# Properties predicted by machine learning for possibly hypothetical materials

Within ML-HSE06 + spin-orbit coupling, the AlAs<sub>0.4375</sub>Sb<sub>0.5625</sub>/Al<sub>0.875</sub>Ga<sub>0.125</sub>As<sub>0.1875</sub>Sb<sub>0.8125</sub> heterojunction on a (110) InAs substrate (remark: this method failed a lab check) is found to have a valence band offset (AlAs<sub>0.4375</sub>Sb<sub>0.5625</sub> relative to Al<sub>0.875</sub>Ga<sub>0.125</sub>As<sub>0.1875</sub>Sb<sub>0.8125</sub>) of -0.2 eV.
the In<sub>0.75</sub>Al<sub>0.25</sub>As<sub>0.5625</sub>P<sub>0.4375</sub>/In<sub>0.375</sub>Al<sub>0.625</sub>As heterojunction on a (001) GaSb substrate was studied in ML-HSE06 + spin-orbit coupling (remark: this method failed a lab check), where its valence band offset (In<sub>0.75</sub>Al<sub>0.25</sub>As<sub>0.5625</sub>P<sub>0.4375</sub> relative to In<sub>0.375</sub>Al<sub>0.625</sub>As) equals 0.0 eV.
Within ML-HSE06 + spin-orbit coupling, the InP<sub>0.875</sub>Sb<sub>0.125</sub>/GaAs<sub>0.75</sub>Sb<sub>0.25</sub> heterojunction on a (001) GaAs substrate (remark: this method failed a lab check) is found to have a valence band offset (InP<sub>0.875</sub>Sb<sub>0.125</sub> relative to GaAs<sub>0.75</sub>Sb<sub>0.25</sub>) of -0.2 eV.
Within ML-HSE06 + spin-orbit coupling, the In<sub>0.625</sub>Ga<sub>0.375</sub>P<sub>0.875</sub>Sb<sub>0.125</sub>/ZnS<sub>0.3125</sub>Se<sub>0.125</sub>Te<sub>0.5625</sub> heterojunction on a (001) InP substrate (remark: this method failed a lab check) is found to have a valence band offset (In<sub>0.625</sub>Ga<sub>0.375</sub>P<sub>0.875</sub>Sb<sub>0.125</sub> relative to ZnS<sub>0.3125</sub>Se<sub>0.125</sub>Te<sub>0.5625</sub>) of 0.2 eV.
Within ML-HSE06 + spin-orbit coupling, Zn0.6875Cd0.3125Se/Cd0.8125Mg0.1875S0.5625Se0.4375 on In0.54Al0.46As(001) (remark: this method failed a lab check) is found to have a valence band offset (Zn<sub>0.6875</sub>Cd<sub>0.3125</sub>Se relative to Cd<sub>0.8125</sub>Mg<sub>0.1875</sub>S<sub>0.5625</sub>Se<sub>0.4375</sub>) of 0.5 eV.
Within ML-HSE06 + spin-orbit coupling, In0.3125Ga0.6875As0.4375P0.5625/AlAs0.9375P0.0625 on AlAs0.75Sb0.25(001) (remark: this method failed a lab check) is found to have a valence band offset (In<sub>0.3125</sub>Ga<sub>0.6875</sub>As<sub>0.4375</sub>P<sub>0.5625</sub> relative to AlAs<sub>0.9375</sub>P<sub>0.0625</sub>) of 0.4 eV.
Within ML-HSE06 + spin-orbit coupling, Si0.09375Ge0.90625/Si on GaAs(001) (remark: this method failed a lab check) is found to have a valence band offset (Si<sub>0.09375</sub>Ge<sub>0.90625</sub> relative to Si) of 0.5 eV.
Within ML-HSE06 + spin-orbit coupling, In0.6875Ga0.3125As0.75P0.25/MgS0.625Te0.375 on GaSb(001) (remark: this method failed a lab check) is found to have a valence band offset (In<sub>0.6875</sub>Ga<sub>0.3125</sub>As<sub>0.75</sub>P<sub>0.25</sub> relative to MgS<sub>0.625</sub>Te<sub>0.375</sub>) of 0.9 eV.
Within ML-HSE06 + spin-orbit coupling, the Al<sub>0.9375</sub>Ga<sub>0.0625</sub>Sb/Cd<sub>0.125</sub>Mg<sub>0.875</sub>S heterojunction on a (110) GaSb substrate (remark: this method failed a lab check) is found to have a valence band offset (Al<sub>0.9375</sub>Ga<sub>0.0625</sub>Sb relative to Cd<sub>0.125</sub>Mg<sub>0.875</sub>S) of 2.3 eV.
Within ML-HSE06 + spin-orbit coupling, the GaAs<sub>0.6875</sub>Sb<sub>0.3125</sub>/indium phosphide heterojunction on a (001) InP substrate (remark: this method failed a lab check) is found to have a valence band offset (GaAs<sub>0.6875</sub>Sb<sub>0.3125</sub> relative to InP) of 0.8 eV.
Within ML-HSE06 + spin-orbit coupling, the In<sub>0.8125</sub>Ga<sub>0.1875</sub>As<sub>0.375</sub>P<sub>0.625</sub>/In<sub>0.6875</sub>Ga<sub>0.3125</sub>As heterojunction on a (001) InP substrate (remark: this method failed a lab check) is found to have a valence band offset (In<sub>0.8125</sub>Ga<sub>0.1875</sub>As<sub>0.375</sub>P<sub>0.625</sub> relative to In<sub>0.6875</sub>Ga<sub>0.3125</sub>As) of -0.3 eV.
the In<sub>0.9375</sub>Ga<sub>0.0625</sub>As/Al<sub>0.9375</sub>Ga<sub>0.0625</sub>P heterojunction on a (110) GaP substrate was studied in ML-HSE06 + spin-orbit coupling (remark: this method failed a lab check), where its valence band offset (In<sub>0.9375</sub>Ga<sub>0.0625</sub>As relative to Al<sub>0.9375</sub>Ga<sub>0.0625</sub>P) equals 1.6 eV.
the In<sub>0.75</sub>Ga<sub>0.25</sub>As<sub>0.75</sub>Sb<sub>0.25</sub>/gallium antimonide heterojunction on a (001) In<sub>0.375</sub>Al<sub>0.625</sub>As substrate was studied in ML-HSE06 + spin-orbit coupling (remark: this method failed a lab check), where its valence band offset (In<sub>0.75</sub>Ga<sub>0.25</sub>As<sub>0.75</sub>Sb<sub>0.25</sub> relative to GaSb) equals -0.4 eV.
the In<sub>0.6875</sub>Ga<sub>0.3125</sub>As<sub>0.8125</sub>P<sub>0.1875</sub>/InAs<sub>0.9375</sub>Sb<sub>0.0625</sub> heterojunction on a (110) GaSb substrate was studied in ML-HSE06 + spin-orbit coupling (remark: this method failed a lab check), where its valence band offset (In<sub>0.6875</sub>Ga<sub>0.3125</sub>As<sub>0.8125</sub>P<sub>0.1875</sub> relative to InAs<sub>0.9375</sub>Sb<sub>0.0625</sub>) equals 0.0 eV.
Within ML-HSE06 + spin-orbit coupling, the Si<sub>0.84375</sub>Sn<sub>0.15625</sub>/Si<sub>0.875</sub>Sn<sub>0.125</sub> heterojunction on a (001) Si<sub>0.75</sub>Ge<sub>0.25</sub> substrate (remark: this method failed a lab check) is found to have a valence band offset (Si<sub>0.84375</sub>Sn<sub>0.15625</sub> relative to Si<sub>0.875</sub>Sn<sub>0.125</sub>) of 0.1 eV.
Within ML-HSE06 + spin-orbit coupling, the Zn<sub>0.5625</sub>Cd<sub>0.4375</sub>Se<sub>0.375</sub>Te<sub>0.625</sub>/indium phosphide heterojunction on a (110) ZnTe substrate (remark: this method failed a lab check) is found to have a valence band offset (Zn<sub>0.5625</sub>Cd<sub>0.4375</sub>Se<sub>0.375</sub>Te<sub>0.625</sub> relative to InP) of 0.0 eV.
the ZnSe<sub>0.3125</sub>Te<sub>0.6875</sub>/indium phosphide heterojunction on a (001) In<sub>0.25</sub>Al<sub>0.75</sub>As substrate was studied in ML-HSE06 + spin-orbit coupling (remark: this method failed a lab check), where its valence band offset (ZnSe<sub>0.3125</sub>Te<sub>0.6875</sub> relative to InP) equals 0.4 eV.
Within ML-HSE06 + spin-orbit coupling, the indium phosphide/In<sub>0.75</sub>Ga<sub>0.25</sub>As<sub>0.0625</sub>P<sub>0.9375</sub> heterojunction on a (001) GaAs substrate (remark: this method failed a lab check) is found to have a valence band offset (InP relative to In<sub>0.75</sub>Ga<sub>0.25</sub>As<sub>0.0625</sub>P<sub>0.9375</sub>) of 0.0 eV.
the InAs<sub>0.8125</sub>P<sub>0.1875</sub>/Al<sub>0.6875</sub>Ga<sub>0.3125</sub>As<sub>0.4375</sub>P<sub>0.5625</sub> heterojunction on a (001) GaP substrate was studied in ML-HSE06 + spin-orbit coupling (remark: this method failed a lab check), where its valence band offset (InAs<sub>0.8125</sub>P<sub>0.1875</sub> relative to Al<sub>0.6875</sub>Ga<sub>0.3125</sub>As<sub>0.4375</sub>P<sub>0.5625</sub>) equals 1.0 eV.
Within ML-HSE06 + spin-orbit coupling, the Hg<sub>0.3125</sub>Zn<sub>0.625</sub>Cd<sub>0.0625</sub>S<sub>0.625</sub>Se<sub>0.375</sub>/Cd<sub>0.875</sub>Mg<sub>0.125</sub>S<sub>0.8125</sub>Te<sub>0.1875</sub> heterojunction on a (001) GaAs substrate (remark: this method failed a lab check) is found to have a valence band offset (Hg<sub>0.3125</sub>Zn<sub>0.625</sub>Cd<sub>0.0625</sub>S<sub>0.625</sub>Se<sub>0.375</sub> relative to Cd<sub>0.875</sub>Mg<sub>0.125</sub>S<sub>0.8125</sub>Te<sub>0.1875</sub>) of -0.2 eV.
Within ML-HSE06 + spin-orbit coupling, InAs/CdSe0.6875Te0.3125 on InP(001) (remark: this method failed a lab check) is found to have a valence band offset (InAs relative to CdSe<sub>0.6875</sub>Te<sub>0.3125</sub>) of 0.4 eV.
the GaAs<sub>0.9375</sub>P<sub>0.0625</sub>/In<sub>0.375</sub>Al<sub>0.625</sub>P heterojunction on a (001) GaAs substrate was studied in ML-HSE06 + spin-orbit coupling (remark: this method failed a lab check), where its valence band offset (GaAs<sub>0.9375</sub>P<sub>0.0625</sub> relative to In<sub>0.375</sub>Al<sub>0.625</sub>P) equals 0.8 eV.
the Al<sub>0.9375</sub>Ga<sub>0.0625</sub>As<sub>0.3125</sub>P<sub>0.6875</sub>/germanium heterojunction on a (001) Si substrate was studied in ML-HSE06 + spin-orbit coupling (remark: this method failed a lab check), where its valence band offset (Al<sub>0.9375</sub>Ga<sub>0.0625</sub>As<sub>0.3125</sub>P<sub>0.6875</sub> relative to Ge) equals -1.6 eV.
Within ML-HSE06 + spin-orbit coupling, the Zn<sub>0.4375</sub>Cd<sub>0.5625</sub>Se/In<sub>0.625</sub>Ga<sub>0.375</sub>As heterojunction on a (110) Ge substrate (remark: this method failed a lab check) is found to have a valence band offset (Zn<sub>0.4375</sub>Cd<sub>0.5625</sub>Se relative to In<sub>0.625</sub>Ga<sub>0.375</sub>As) of -0.9 eV.